This document contains no calculations or measurements, only machine-learned estimates of what each named method would give. Some random noise has been added.

Question: For the interface between Pt (001) and SrMoO<sub>4</sub> (112) containing 1.2e15 atoms/cm² of boron (remark: this method failed a lab check: a work of adhesion's change between two substrates), what is the separation energy per unit area (after relaxation, impurity kept on the side that minimizes the energy) in ML-predicted r²SCAN+rVV10? Answer: 1.19 J/m^2.
Q: What is the ML-predicted r²SCAN+rVV10 work of separation (relaxed separated slabs minus the joined interface, per unit area, with the impurity on its preferred side) for the Ru (0001)/rutile-structured TiO<sub>2</sub> (110) junction incorporating nitrogen at an areal density of 9.1 nm^-2 (remark: this method failed a lab check: a work of adhesion's change between two substrates)? A: 0.6 J/m^2.
We consider aluminum at an interstitial site at the plane of contact between Rh<sub>2</sub>Sn and Si (111) (remark: an idealized interface), for which the ML-predicted r²SCAN dopant segregation energy (best interface site relative to the semiconductor interior, negative if the interface is preferred) is -3.1 eV.
Question: For interstitial gold bound to a vacancy whose nearest neighbours include four Zn in diamond-cubic Ge (Fd-3m), what is the incremental binding energy (separate cluster and interstitial minus the combined complex, all neutral) in ML-predicted HSE06? Answer: 4.17 eV.
For Hf on Sn's site next to interstitial Mo in alpha-SnO (P4/nmm), the binding energy (positive if they attract) (between neutral defects) expected from ML-predicted HSE06 is 0.0 eV.
The predicted E_bind (isolated defects minus complex) for neutral defects for a nearest-neighbor Sb_Be–As_Be pair in bromellite (beryllium oxide), using ML-predicted HSE06, is 2.1 eV.
As for Pd (001) deposited over chlorine at 8.2 atoms per nm² on B-terminated Mo<sub>2</sub>B (001) (remark: not checked against measurements), the relaxed film-substrate work of separation with ML-predicted r²SCAN comes out at 0.3 J/m^2.
Modelling TiN (001) coated with Sn (100), with 3.4 atoms/nm² of chlorine at the boundary (remark: not checked against measurements) with ML-predicted r²SCAN, one finds that the film-substrate work of separation (including relaxation, with the impurity remaining on the surface where it is more stable) is about 0.1 J/m^2.
For yttrium substituting for germanium adjacent to silver substituting for silicon (Y_Ge–Ag_Si) in zinc-blende SiGe (alloy with ordered site occupancy), the binding energy (positive if they attract) (between neutral defects) at the ML-predicted HSE06 level of theory is 1.9 eV.
In this work, the relaxed work of adhesion for polar orthorhombic hafnia-structured HfO<sub>2</sub> (210) coated with RuAl (110), with a sheet density of 1.1e15 oxygen atoms per cm² at the boundary (remark: this method failed a lab check: a work of adhesion's change between two substrates) at the ML-predicted r²SCAN+rVV10 level is 1.9 J/m^2.
This section concerns the zirconium interstitial in the interfacial region of Rh<sub>2</sub>Sb (relaxed from COD 7222905)/Si (001) (remark: an idealized interface), whose segregation energy (best interface site versus semiconductor bulk, negative values favour pile-up) in ML-predicted r²SCAN is -2.5 eV.
The ML-predicted r²SCAN prediction for the segregation energy (minimum dopant energy over interface sites minus its energy within the semiconductor) of a substitutional tellurium atom at the interface of Ni<sub>5</sub>Ga<sub>3</sub> on Si (111) (remark: an idealized interface) is -1.2 eV.
The segregation energy (energy change on moving the dopant from inside the semiconductor to its most stable interface site) obtained with ML-predicted r²SCAN for interstitial manganese at the SiGe (001) face beneath a layer of HfSi<sub>2</sub> (remark: an idealized interface) is -2.6 eV.
The table lists the ML-predicted HSE06 incremental binding energy (separate cluster and interstitial minus the combined complex, all neutral) for the Ta_i defect attached to the B3V cluster in diamond cubic silicon as about 4.85 eV.
For substitutional beryllium at the plane of contact between Er<sub>2</sub>Pt and Si (001) (remark: an idealized interface), we find the ML-predicted r²SCAN segregation energy (dopant energy at the best interface site minus that inside the semiconductor) to be about -1.3 eV.
